Estimated by a model fitted to DFT

compound; case; theory; pair binding energy for Ca_{Ga}⁻¹ + v_{Ga}⁻¹ + 2 h⁺ → (Ca_{Ga}–v_{Ga})⁰ (energy cost of separating the pair) [eV]
cubic GaSb; calcium–vacancy complex (CaGa–VGa); surrogate DFT-HSE06; 0.51